Task: estimate the ML-r²SCAN+rVV10 result for P6/mmm TaB2(0001) on R-3m Ba2PCl(10-14) (remark: this method failed a lab check).
Answer: work of interfacial separation 1.65 J/m²

Task: estimate the ML-r²SCAN+rVV10 result for Fm-3m ScS(100) on P63/mmc La(0001) (remark: this method failed a lab check).
Answer: work of interfacial separation 1.41 J/m²

Q: What does ML-r²SCAN+rVV10 give for orthorhombic Mg2SiO4 (101)/cubic Si (100) (remark: this method failed a lab check)?
A: The work of interfacial separation is 1.46 J/m².

Task: estimate the ML-r²SCAN+rVV10 result for monoclinic Ni3Sn4 (001)/rhombohedral RbLuO2 (10-14), coincidence cell 2 (remark: this method failed a lab check).
Answer: work of interfacial separation 0.84 J/m²

Task: estimate the ML-r²SCAN+rVV10 result for C2/m Sc2Si2O7(010) on Fm-3m Ir(111) (remark: this method failed a lab check).
Answer: work of interfacial separation 1.35 J/m²

Task: estimate the ML-r²SCAN+rVV10 result for I-4 Cu2ZnGeTe4(001) on P63/mmc Ta2AlC(0001) (remark: this method failed a lab check).
Answer: work of interfacial separation 3.06 J/m²

Task: estimate the ML-r²SCAN+rVV10 result for rutile-type RuO2 (110)/cubic CoSi2 (111) (remark: this method failed a lab check).
Answer: work of interfacial separation 2.78 J/m²

Q: What does ML-r²SCAN+rVV10 give for orthorhombic PtGe (001)/cubic CaO (100) (remark: this method failed a lab check)?
A: The work of interfacial separation is 0.98 J/m².

Task: estimate the ML-r²SCAN+rVV10 result for Pm-3m TbHg(100) on P213 FeSi(110) (remark: this method failed a lab check).
Answer: work of interfacial separation 3.64 J/m²

Q: What does ML-r²SCAN+rVV10 give for face-centered cubic Pt (100)/cubic PoO2 (111) (remark: this method failed a lab check)?
A: The work of interfacial separation is 1.38 J/m².

Q: What does ML-r²SCAN+rVV10 give for I41/a HfGeO4(001) on 4H SiC(11-20) (remark: this method failed a lab check)?
A: The work of interfacial separation is 3.15 J/m².

Q: What does ML-r²SCAN+rVV10 give for ilmenite-type CaSnO3 (0001)/face-centered cubic Ag (100) (remark: this method failed a lab check)?
A: The work of interfacial separation is 0.73 J/m².

Task: estimate the ML-r²SCAN+rVV10 result for R-3m KTbS2(0001) on Fm-3m Cu(111), fit 3 (remark: this method failed a lab check).
Answer: work of interfacial separation 0.38 J/m²

Q: What does ML-r²SCAN+rVV10 give for cubic K2Pt (110)/rhombohedral Ge4As2Te7 (0001) (remark: this method failed a lab check)?
A: The work of interfacial separation is 0.60 J/m².

Task: estimate the ML-r²SCAN+rVV10 result for orthorhombic Ni2Si (001)/cubic Li2Te (111) (remark: this method failed a lab check).
Answer: work of interfacial separation 0.98 J/m²

Q: What does ML-r²SCAN+rVV10 give for R-3m KDyS2(10-14) on I4/mmm MoSi2(101), fit 4 (remark: this method failed a lab check)?
A: The work of interfacial separation is 0.93 J/m².